Rough figures, taken from calculations and perturbed at random

Formula	Case	Method	Remark	(+/2-) CTL above the VBM [eV]
monoclinic HfO2	N_O–Lu_Hf	approximate HSE06	the host may rearrange around Lu_Hf–N_O(+1)	1.99